Machine-learning estimates for materials that may not exist (not calculations):

[ML-r2SCAN+rVV10 with HSE06 band edges] orthorhombic Zn2SnO4 (101) [spinel (111)] on an α-Li3N (10-10) substrate: valence band offset (Zn2SnO4 relative to Li3N) = -2.26 eV
[ML-r2SCAN+rVV10 with HSE06 band edges] I4/mmm Bi2O2Se(101) on Fm-3m LiI(100), fit 2: valence band offset (Bi2O2Se relative to LiI) = 0.32 eV
[ML-r2SCAN+rVV10 with HSE06 band edges] cubic RbCaF3 (100) on a monoclinic LaTaO4 (100) substrate: valence band offset (RbCaF3 relative to LaTaO4) = -2.52 eV
[ML-r2SCAN+rVV10 with HSE06 band edges] cubic K2Se (110) on a triclinic HfZrO4 (001) [baddeleyite (001)] substrate: valence band offset (K2Se relative to HfZrO4) = 1.80 eV
[ML-r2SCAN+rVV10 with HSE06 band edges] cubic MgAl2O4 (111) on a chalcopyrite CaGeN2 (100) substrate: valence band offset (MgAl2O4 relative to CaGeN2) = -2.14 eV
[ML-r2SCAN+rVV10 with HSE06 band edges] orthorhombic Cd2GeAs4 (001) on a rhombohedral Bi2Se3 (0001) substrate: valence band offset (Cd2GeAs4 relative to Bi2Se3) = 0.90 eV
[ML-r2SCAN+rVV10 with HSE06 band edges] antifluorite Li2O (111) on a cubic CaS (100) substrate, coincidence cell 2: valence band offset (Li2O relative to CaS) = -0.63 eV
[ML-r2SCAN+rVV10 with HSE06 band edges] cubic CuBr (110) on a chalcopyrite MgGeP2 (001) substrate: valence band offset (CuBr relative to MgGeP2) = 0.01 eV